Surrogate-model predictions

1. β-Si3N4, pair made of Mg substituting for Si and Zn substituting for Si: ML-estimated HSE06 hybrid DFT binding energy (positive if they attract) (Mg_Si(-1) + Zn_Si(-1) → Mg_Si–Zn_Si(-2)) 0.04 eV
2. monoclinic HfO2 [P2_1/c], pair made of a Hf interstitial and an interstitial Li atom: surrogate HSE06 hybrid DFT binding energy (positive if they attract) (Hf_i(-1) + Li_i(0) → Hf_i–Li_i(-1)) 0.92 eV